Estimates, from a fitted model

Each compound, then its ML-estimated Debye temperature [K]
NdNa2As2: 260
CeCoI (C2/m): 160
ZnNi2As2 (P-3m1): 280
Ga4Pd7As6: 250
Fe3Ir (Pm-3n): 350
LuAs2Au: 200
Cu3P11: 450
CuTe2Pt2: 200
NbTaTi0.5Au0.5: 280
Zn2GaSbP4: 380
In2Ti0.6Ni2.4: 310
ErPdSb0.95Bi0.05: 260
HoGaIr: 220
CePtC2: 320
NaVCuO4: 430
ZrPTe: 300